Values estimated by a neural network (not calculations)

Task: estimate the ML-r2SCAN with HSE06 band edges result for La on Hg's site in Ba2HgSe2 [Cmcm] (remark: further charges may be stable).
Answer: transition level above valence band (+1/0) 1.37 eV

Task: estimate the ML-r2SCAN result for crystalline Sc₃Nb in contact with a-Al₂O₃ (remark: a learned potential made the glass; this method failed a lab check).
Answer: effective work function 3.39 eV

Q: What does ML-r2SCAN+rVV10 give for Zr(0001)/LaPO₄(010) (remark: this method failed a lab check)?
A: The work of separation is 1.20 J/m².

Task: estimate the ML-r2SCAN on a learned potential's paths result for N migration by the vacancy mechanism in In8Ga8Sb14PN [F-43m] (path: the easiest).
Answer: migration barrier 2.23 eV

Task: estimate the ML-r2SCAN+rVV10 result for amorphous Ga75Al18Si7 oxide (remark: a learned potential made the glass).
Answer: Young's modulus 117 GPa

Q: What does ML-r2SCAN+rVV10 give for GeSbSe glass (atomic ratio Ge:Sb:Se = 36:24:40) (remark: a learned potential made the glass)?
A: The density is 5.14 g/cm³.

Q: What does ML-r2SCAN+rVV10 give for a film of SrO₂(001) on La₂Hf₂O₇(110) (remark: this method failed a lab check)?
A: The work of separation is 0.64 J/m².

Task: estimate the ML-r2SCAN result for InZn3Hf3F21 [C2/c] (remark: without LO-TO splitting).
Answer: top optical phonon 648 cm-1

Task: estimate the ML-r2SCAN result for a neutral La vacancy in LaAu2Ge2 [P4/nmm] (La-rich).
Answer: defect formation energy 4.36 eV

Task: estimate the ML-r2SCAN result for a neutral cobalt vacancy in Y₃Ta₄Co₇Si₁₃ [I4/mmm, No. 139] (cobalt-rich environment).
Answer: defect formation energy 1.47 eV

Task: estimate the ML-r2SCAN result for Y₂VNbGe₂ [P4̄m2, No. 115].
Answer: plasma frequency 2.80 eV

Q: What does ML-HSE06 with spin–orbit coupling give for the interface of Si₁₋ₓSnₓ (x = 0.125) with Si₁₋ₓGeₓ (x = 0.28125), (001) orientation, at the in-plane lattice constant of Si₀.₂₁₈₇₅Ge₀.₇₈₁₂₅ (remark: this method failed a lab check)?
A: The electron barrier from the first layer into the second is -0.06 eV.

Task: estimate the ML-r2SCAN+rVV10 result for amorphous Zn30Ba26In25Al19 oxide (remark: a learned potential made the glass).
Answer: formation energy -2.35 eV/atom

Q: What does ML-r2SCAN give for the (101) surface of YPdV [Pnma]?
A: The adsorption energy of C by r2SCAN is 1.46 eV.

Task: estimate the ML-r2SCAN on a learned potential's paths result for Ti migration by the vacancy mechanism in CaTi2SnO6 [I4mm] (charge: 2, path: the easiest).
Answer: migration barrier 2.38 eV

Task: estimate the ML-DD-r2SCANH with spin-orbit coupling result for double perovskite calcium magnesium tungstate.
Answer: estimated band gap 5.85 eV